ML-r²SCAN gives the (2-1-11) face of Ga2 Ge4 Sr3 [P31m, No. 157] a surface energy of 0.7 J/m2.

ML-r2SCAN with HSE06's shift gives a-Si26Ti13Se61 (remark: a learned potential made the glass; this method failed a lab check) a predicted Tauc gap of 1.9 eV.

ML-r²SCAN gives Zn3Ga2Te6 [R3] a formation energy of -0.5 eV/atom.

ML-r²SCAN predicts that Au1 Bi1 Cl4 F4 H2 [P3m1, No. 156] has a mean electron effective mass of 1.5 m_e.

ML-r2SCAN+rVV10 with HSE06 band edges gives a tetragonal TiAl3(001)/cubic ZnS(110) Schottky contact (remark: this method failed a lab check) an electron barrier of 1.1 eV.

ML-r2SCAN with HSE06's shift predicts that amorphous 67.4SiO2-14.3Y2O3-18.3HfO2 (mol%) (remark: a learned potential made the glass; this method failed a lab check) has a predicted Tauc gap of 6.3 eV.

ML-r²SCAN predicts that Ge1 Hf1 [P213, No. 198] has a predicted band gap of 0.0 eV.

ML-r2SCANh predicts that ordered BaMg0.5Zn0.5C2N4 [P21/c, No. 14] has a static dielectric constant of 10.

ML-r2SCAN+U predicts that Co1 Fe1 O3 [R-3, No. 148] (T = 300 K) has an isotopically pure lattice thermal conductivity of 21 W/(m K).

ML-r²SCAN gives the (11-20) face of B4 Lu2 Pd5 [R3m, No. 160] a work function of 4.1 eV.

ML-HSE06 predicts that C1 O1 Te1 Th2 [Cccm, No. 66] has a predicted band gap of 1.4 eV.

ML-r2SCAN+rVV10 predicts that amorphous Si50Al50 oxynitride with 50% N (remark: a learned potential made the glass) has a density of 3.0 g/cm³.

ML-r²SCAN gives Sr5Ni2Ge4Rh3 [C2/m] a shear modulus of 29 GPa.

ML-HSE06+SOC predicts that the InSb0.125As0.875/In0.6875Al0.3125As0.125P0.875 interface, (001) orientation, at the in-plane lattice constant of InAs (remark: this method failed a lab check) has an electron barrier from the first layer into the second of 0.7 eV.

ML-r2SCAN+rVV10 predicts that C5H9TbN2O8 [C2221, No. 20] has a hole mass of 6 m_e.

ML-r²SCAN gives amorphous 28.5Al2O3-25.4Sc2O3-46.2SiO2 (mol%) (remark: a learned potential made the glass) a predicted gap with tail states of 4.3 eV.

ML-r²SCAN predicts that ordered AlAs0.5P0.5 [P-4m2, No. 115] has a mean linear thermal expansion at 300 K of 4 ppm/K.

ML-r²SCAN predicts that the (001) surface of Sr4Ca11HfN16 [I4/mmm] has a surface energy of 0.6 J/m2.

ML-r²SCAN gives Hf24GeSi7O64 [P-42m] a bulk modulus of 221 GPa.

ML-r2SCAN with HSE06 band edges predicts that As replacing P in platinum diphosphide [Pa-3, No. 205] (in the growth environment that most promotes this defect) (remark: further charges may be stable) has a formation energy with Fermi level in mid gap of 0.1 eV.

ML-r2SCAN+U and HSE06 gives Ca1 Ge4 Ni3 O12 [R32, No. 155] a static dielectric constant of 11.

ML-r2SCAN+rVV10 with HSE06 band edges gives Mg replacing Li in Eu1 Li1 P1 S4 [I41/acd, No. 142] (in the growth environment that most promotes this defect) (remark: further charges may be stable) a formation energy with Fermi level in mid gap of 0.8 eV.

ML-r2SCAN+rVV10 with HSE06 band edges predicts that I4/mmm Na2HgO2(110) on P63mc AlN(10-10), fit 2 has a valence offset (film less substrate) of -0.8 eV.

ML-r²SCAN predicts that KCuSc2S4 [Cmcm] has a hole mass of 0.8 m_e.

an ML model of a dielectric-dependent hybrid+SOC predicts that the CaSnO3/NaSbO3 interface, (001) orientation, at the in-plane lattice constant of KNb0.5Sb0.5O3 (remark: this method failed a lab check) has a hole barrier from the first layer into the second of -0.1 eV.

ML-r2SCAN+rVV10 predicts that Fm-3m ScAs(100) on Fm-3m YSe(100) (remark: this method failed a lab check) has a work of separation of 1.2 J/m².

an ML model of a dielectric-dependent hybrid+SOC predicts that NaTa0.25Sb0.75O3/PbHf0.5Ti0.5O3 on BaGeO3(001) (remark: this method failed a lab check) has a hole barrier from the first layer into the second of -1.7 eV.

ML-r²SCAN gives the (110) surface of Zr4RhO2 [Cmcm] an adsorption energy of F by r2SCAN of -3.0 eV.

ML-r2SCAN with hybrid band edges predicts that amorphous Hf0.7Sn0.3O1.71N0.19 on Ge7Sn (remark: a learned potential made the glass; this method failed a lab check) has an electron barrier of 1.9 eV.

ML-r²SCAN predicts that amorphous 59.5HfO2-13.9Nb2O5-12.7Al2O3-13.9SiO2 (mol%) (remark: a learned potential made the glass) has a static dielectric constant of 15.

ML-r²SCAN gives Ba1 In4 Mg1 Pd2 [Amm2, No. 38] a plasma frequency of 4.2 eV.

ML-r²SCAN gives CuGe(AsO4)2 [P21/m] a hole mass of 8 m_e.